Estimates from a network trained on simulations

hydrogen in aluminum at 500 K by ML-r²SCAN -> free energy change per solute atom on segregation from the bulk to grain boundaries -0.2 eV
Al₃V₂ [P3̄] by ML-r²SCAN -> K0 116 GPa
As₄BaMg₅ [P3̄m1], K substitutional on Ba by ML-HSE06 (remark: further charges may be stable) -> charge-state transition level (+1/0) referenced to the VBM 0.0 eV
β-Al₁.₂₅In₀.₅Ga₀.₂₅O₃/β-Ga₁.₂₅Al₀.₇₅O₃ heterostructure on β-Al₀.₂₅In₀.₅Ga₁.₂₅O₃(2̄01) by an ML model of a dielectric-dependent hybrid with spin–orbit coupling (remark: this method failed a lab check) -> valence band step from β-Al₀.₇₅Ga₁.₂₅O₃ to β-Al₁.₂₅In₀.₅Ga₀.₂₅O₃ 0.0 eV